Machine-learning estimates, not calculations

Compound; Theory; Remark; Interfacial work of separation [J m⁻²]
P4/mmm Ba2Nb5O9(001) on Fm-3m LiH(100); ML-r²SCAN+rVV10; this method failed a lab check: work of separation; 1.39
Hf₂Si(211) [I4/mcm] on top of YSi(001) [Cmcm]; ML-r²SCAN+rVV10; -; 2.35
Y₂C(0001) [R3̄m] on top of Zn(0001) [P6₃/mmc]; ML-r²SCAN+rVV10; -; 2.21
Y₂C₃(110) [I4̄3d] on top of Ti₃InN(100) [Pm3̄m]; ML-r²SCAN+rVV10; -; 2.51
Ccce AuSn4(010) on Pm-3m LaSn3(100); ML-r²SCAN+rVV10; -; 1.38
Fm-3m Pt(110) on Pm-3m SmRh(110); ML-r²SCAN+rVV10; -; 4.2
SiC₂N₄(100) [Pn3̄m] on top of Li₃Sb(100) [Fm3̄m]; ML-r²SCAN+rVV10; -; 1.54
Ca(001) bonded to Si-ended W₅Si₃(110) (W5Si3 type); ML-r²SCAN+rVV10; this method has passed no lab check, and failed one on pairs that react; 2.2
TaB(010) [Cmcm] on top of Pd₅B₂(100) [C2/c]; ML-r²SCAN+rVV10; -; 4.49
YSe(100) [Fm3̄m] on top of PtCoO₂(0001) [R3̄m]; ML-r²SCAN+rVV10; -; 4.46
ZnCr₂O₄(100) [Fd3̄m] on top of Pb₂OClF(010) [Cmme]; ML-r²SCAN+rVV10; -; 1.04
Hf(0001) [P6₃/mmc] on top of Hf₅Ge₃(101̄0) [P6₃/mcm]; ML-r²SCAN+rVV10; -; 3.88
6H SiC(0001)B on top of GaS(0001) [P6₃/mmc]; ML-r²SCAN+rVV10; -; 0.49
ScB₁₂(100) [Fm3̄m] on top of CaCN₂(011̄2) [R3̄m]; ML-r²SCAN+rVV10; this method failed a lab check: work of separation; 1.14
Sn(110) [I4₁/amd] on top of MgO₂H₂(0001) [P3̄m1]; ML-r²SCAN+rVV10; this method failed a lab check: work of separation; 0.24
Hf₃Te₂(001) [I4/mmm] on top of Ti₂AlC(0001) [P6₃/mmc]; ML-r²SCAN+rVV10; -; 2.26
In(110) [I4/mmm] on top of CaHBr(001) [P4/nmm]; ML-r²SCAN+rVV10; this method failed a lab check: work of separation; 0.22
NiSi₂(110) [Fm3̄m] on top of Tb(101̄0) [P6₃/mmc]; ML-r²SCAN+rVV10; -; 3.66
La₂Zr₂O₇(110) [Fd3̄m] on top of GdGaO₃(100) [Pnma]; ML-r²SCAN+rVV10; -; 1.3
P-6m2 ZrTe(10-10) on Pnnm PtGe2(110); ML-r²SCAN+rVV10; -; 0.73
In(110) [I4/mmm] on top of MgTe₂(100) [Pa3̄]; ML-r²SCAN+rVV10; this method failed a lab check: work of separation; 0.56
Pm-3m FeRh(100) on C2/m Ga4GeO8(001); ML-r²SCAN+rVV10; this method failed a lab check: work of separation; 2.68
GaP(110) [F4̄3m] on top of LaAlO₃(011̄2) [R3̄c]; ML-r²SCAN+rVV10; -; 0.83
Cr₃C₂(001) [Pnma] on top of Ca₃WO₆(010) [P2₁/c]; ML-r²SCAN+rVV10; this method failed a lab check: work of separation; 2.27
ThN(111) [Fm3̄m] on top of SiC(110) [F4̄3m]; ML-r²SCAN+rVV10; this method failed a lab check: work of separation; 3.65
Mo₃Ge(110) [Pm3̄n] on top of LiNbO₂(0001) [P6₃/mmc]; ML-r²SCAN+rVV10; this method failed a lab check: work of separation; 1.62
CaCrO₄(100) [I4₁/amd] on top of ZnCl₂(100) [Pna2₁]; ML-r²SCAN+rVV10; -; 0.71
ScSi(111) [Cmcm] on top of Sc₃InN(100) [Pm3̄m]; ML-r²SCAN+rVV10; -; 2.34
Ag(111) on NaTaO3(010) (orthorhombic perovskite structure); ML-r²SCAN+rVV10; this method failed a lab check: a work of adhesion's change between two substrates; 0.52
Ho(101̄0) [P6₃/mmc] on top of B₁₃C₂(011̄5) [R3̄m]; ML-r²SCAN+rVV10; -; 4.21
Sn(110) [I4₁/amd] on top of Bi₂S₃(100) [Pnma]; ML-r²SCAN+rVV10; this method failed a lab check: work of separation; 0.41
MoTe₂(0001) [P6₃/mmc] on top of SrBiO₃(011) [P2₁/c]; ML-r²SCAN+rVV10; -; 0.28